Machine-learning estimates, not calculations

Calculations on the first-neighbour pair formed by Ga at a site normally held by Al and one Sr atom in place of a host Al atom in wurtzite AlN with ML-estimated HSE06 (remark: shallow levels aren't counted) yield a 0/-1 level relative to the VBM of 1.28 eV.
Calculations on the Si-on-Ga substitution in the first coordination shell of Cl on the N sublattice in wurtzite GaN with surrogate HSE06 (remark: shallow levels aren't counted) yield a location of ε(+3/+1) above the valence band edge of 2.3 eV.
Calculations on vacancy-assisted Nb on Sc sites (with V_Sc), q = -2 in Sc2O3 (bixbyite) with surrogate HSE06 yield a migration barrier of 3.35 eV.
Calculations on Al on Si's site next to N on O's site in α-quartz SiO2 with ML-estimated HSE06 yield an association energy for Al_Si(0) + N_O(0) → Al_Si–N_O(0) of 1.55 eV.
Calculations on the first-neighbour pair formed by the P_Si substitutional defect and one Pd atom in place of a host Si atom in silicon with ML-estimated HSE06 yield a binding energy when E_F lies at the conduction band's bottom of 0.98 eV.
With ML-predicted HSE06, we obtain for a complex of a Cu interstitial and a F interstitial in C (Fd-3m) (remark: shallow levels aren't counted) a 0/-1 thermodynamic level (from VBM) of 4.5 eV.
With ML-HSE06, we obtain for the Y_Ga substitutional defect adjacent to F on the P sublattice in zinc-blende GaP a neutral-state association energy of 1.17 eV.
With ML-HSE06, we obtain for interstitial C next to interstitial Cr in 4H-SiC a E_B (neutral) of 3.14 eV.